Estimates, from a fitted model

# ML-estimated refractive index; ML-estimated bulk modulus [GPa]; ML-estimated Young's modulus E [gigapascals]; ML-estimated melting point [K]; ML-estimated Debye temperature [K]
Ca0.05Sr0.95AgP, 3.38 60 90 1379 275
B4H4, 1.68 10 18 312 373
Na6Se2IO8F, 1.59 37 47 931 305
SiAs2O7, 1.72 80 150 1188 541
AlLiS4Ti, 2.63 57 74 1193 388
KGeAlSe4, 2.25 19 29 990 188
Cr3NiCl11, 1.99 21 35 772 244
Rb2NiMo2O14H12, 1.64 25 31 679 292
R-3 AuC2CsTe2, 2.63 15 22 829 129
La3AlAu2O9, 2.25 140 150 1755 344
CaH5C5IN3O2, 1.75 15 21 628 255
Sr3ScNd3O9, 2.02 120 160 2273 409
Na2SnCl6 (sodium chlorostannate), 1.61 13 16 665 180
ScZnSe2F, 2.59 54 72 1442 265
tetragonal Ba2CaCu2(BiO4)2 (I4/mmm), 2.48 68 110 1448 305
Na0.25Li1.75BeF4, 1.31 39 48 781 448
Cs3Na2Fe2Br9Cl2, 1.87 16 18 728 143
HoFe(BO3)2, 1.96 170 190 1647 564
C2/c Li2CaV2O8, 1.84 58 75 1163 444
LaSc7Mn6O24, 2.56 210 260 1935 639
Zn1.007B0.0147Sb0.0343Te0.945, 2.87 50 60 1399 226
Se0.15S0.85, 2.23 10 17 366 172
Li3CrC2S6, 2.32 31 44 914 311
CrH6C6SN3O2, 1.78 15 22 606 296